Formula, Method, Remark, Result
LiBr (100) deposited on La2BiO2 (103), ML-r²SCAN+rVV10, this method failed a lab check, work of separation 0.7 J/m²
non-crystalline As6S19Sb16Si59, ML-r²SCAN+D3, a learned potential made the glass, formation energy -0.2 eV/atom